A fitted model's guesses for materials that may not exist (not calculations):

When tetragonal Mo₂Os in I4/mmm is calculated with ML-r²SCAN, the states at Fermi level is 0.77 per eV per atom.
We ran ML-r²SCAN on cubic CoRh₂S₄ in Fd3̄m and found that its density is 5.50 g/cm³.